| Crystal | Space group | Case | Theory | Remark | Result |
|---|---|---|---|---|---|
| SrP (10$\bar{1}$0) [P$\bar{6}$2m]/AlInP$_{2}$ (112) [P$\bar{4}$m2] [zincblende (110)] stack, fit 2 | - | - | ML-r2SCAN+rVV10 with HSE06 band edges | - | valence band discontinuity ΔE$_{v}$ (positive if higher in SrP) 0.6 eV |
| KF (100) [Fm$\bar{3}$m]/NbBO$_{4}$ (110) [I4$_{1}$/amd] stack | - | - | ML-r2SCAN+rVV10 with HSE06 band edges | - | valence band discontinuity ΔE$_{v}$ (positive if higher in KF) -0.5 eV |
| Sc$_{3}$Ge$_{2}$AsPd$_{2}$Se$_{9}$ | I4$_{1}$32, No. 214 | - | ML-r2SCAN+rVV10 | - | predicted bandgap energy 0.6 eV |
| LuMn6Sn6 | P6/mmm | - | ML-r2SCAN meta-GGA | - | predicted bandgap energy 0.0 eV |
| SiTiO$_{4}$ | P$\bar{1}$, No. 2 | aluminum substitutional on silicon | ML-DD-RSH-CAM | further charges may be stable | transition level ε(0/-) measured from the VBM 2.2 eV |
| K0.5Ag0.5NbO3/BaZr0.5Ti0.5O3 on SrHfO3(001) | - | - | an ML model of a dielectric-dependent hybrid+SOC | this method failed a lab check | conduction band discontinuity ΔE$_{c}$ (positive if higher in BaZr$_{0.5}$Ti$_{0.5}$O$_{3}$) 1.0 eV |
| calcium mercury zinc selenide (Ca$_{2}$HgZnSe$_{4}$) | I$\bar{4}$2m, No. 121 | - | ML-HSE06 hybrid DFT | - | predicted bandgap energy 2.1 eV |
| PbSnO$_{3}$/KTaO$_{3}$ heterojunction on SrZrO$_{3}$(001) | - | - | an ML model of a dielectric-dependent hybrid+SOC | this method failed a lab check | conduction band discontinuity ΔE$_{c}$ (positive if higher in KTaO$_{3}$) 0.1 eV |
| ordered GaSe$_{0.25}$S$_{0.75}$ | P6$_{3}$/mmc, No. 194 | - | ML-r2SCAN meta-GGA | - | m$_{h}$* 0.5 m_e |
| intermetallic FeBe$_{4}$Zr$_{3}$ | Im$\bar{3}$m, No. 229 | - | ML-r2SCAN meta-GGA | - | elastic shear modulus 61 GPa |
| In6MoO12 | R-3 | (01-12) surface | ML-r2SCAN+rVV10 | - | surface energy per unit area 1.2 J m⁻² |
| ZrB$_{2}$ (0001) [P6/mmm] on a ZnPtF$_{6}$ (01$\bar{1}$2) [R$\bar{3}$] substrate | - | - | ML-r2SCAN+rVV10 | this method failed a lab check | ideal work of separation 5.2 J m⁻² |
| Mg$_{0.125}$Zn$_{0.875}$O/Cd$_{0.1875}$Zn$_{0.8125}$O heterojunction on GaN(10$\bar{1}$0) | - | - | ML-HSE06+SOC | this method failed a lab check | valence band discontinuity ΔE$_{v}$ (positive if higher in Mg$_{0.125}$Zn$_{0.875}$O) -0.2 eV |
| C$_{15}$H$_{8}$BrFO$_{2}$ | P$\bar{1}$, No. 2 | - | ML-r2SCAN+rVV10 | - | formation energy from the elements -0.1 eV per atom |
| neodymium cobalt nickel silicide (Nd$_{2}$CoNiSi$_{2}$) | P$\bar{4}$m2, No. 115 | - | ML-r2SCAN+rVV10 | - | elastic shear modulus 46 GPa |
| intermetallic MgRh$_{3}$(100) slab | Imm2, No. 44 | - | ML-RPBE | - | E$_{ad}$ of H using RPBE -0.6 eV |
| rubidium copper vanadium oxide (Rb$_{2}$CuVO$_{4}$) | F$\bar{4}$3m, No. 216 | (210) facet | ML-r2SCAN meta-GGA | - | surface energy per unit area 0.4 J m⁻² |
| non-crystalline Pb$_{0.47}$Lu$_{0.33}$Al$_{0.2}$O$_{1.27}$ | - | - | ML-r2SCAN+rVV10 | a learned potential made the glass | Young's modulus 56 GPa |
| BaMo$_{3}$(AsO$_{3}$)$_{4}$ | C2, No. 5 | - | ML-r2SCAN+U | - | electron band mass 4 m_e |
| gadolinium indium telluride (GdInTe$_{3}$) | Cmc2$_{1}$, No. 36 | interstitial tellurium | ML-HSE06 hybrid DFT | further charges may be stable | transition level ε(0/-) measured from the VBM 1.2 eV |
| Cu2ZnGeS4 | I-4 | temperature: 300 K | ML-r2SCAN meta-GGA | - | κ$_{L}$ (isotopically pure) 9 W m-1 K-1 |
| BaAg2GeSO3 | I222 | - | ML-r2SCAN meta-GGA | - | compression modulus 68 GPa |
| Tl$_{2}$Te$_{3}$ (dithallium tritelluride) | Ia$\bar{3}$, No. 206 | (110) facet | ML-r2SCAN+rVV10 | - | surface energy per unit area 0.3 J m⁻² |
| non-crystalline S$_{0.46}$Ge$_{0.34}$Ga$_{0.2}$ | - | - | ML-r2SCAN+D3 | a learned potential made the glass | per-atom formation energy -0.3 eV per atom |